Estimates for ideal, clean interfaces

## hexagonal PdTe(10-10) on a cubic FeNi3(111) substrate
ML-estimated r2SCAN+rVV10 results
interfacial work of separation: 2.28 J m-2

## tetragonal CoPt(001) on a tetragonal CuAl2(211) substrate
ML-estimated r2SCAN+rVV10 results
interfacial work of separation: 4.61 J m-2

## cubic BP(110) on a cubic ThNiSn(110) substrate
ML-estimated r2SCAN+rVV10 results
interfacial work of separation: 2.34 J m-2

## tetragonal Ta2Ni(110) on a cubic AuZn(100) substrate
ML-estimated r2SCAN+rVV10 results
interfacial work of separation: 3.89 J m-2

## cubic YZn(110) on an orthorhombic BaNb2O6(010) substrate
ML-estimated r2SCAN+rVV10 results
remark: this method failed a lab check: work of separation
interfacial work of separation: 1.55 J m-2

## cubic FeCo(110) on an orthorhombic Sc2Se3(001) substrate
ML-estimated r2SCAN+rVV10 results
remark: this method failed a lab check: work of separation
interfacial work of separation: 1.43 J m-2

## hexagonal LiPd(0001) on a cubic Co(100) substrate
ML-estimated r2SCAN+rVV10 results
interfacial work of separation: 3.19 J m-2

## tetragonal Ta2Si(101) on a cubic MgPd(111) substrate
ML-estimated r2SCAN+rVV10 results
interfacial work of separation: 3.48 J m-2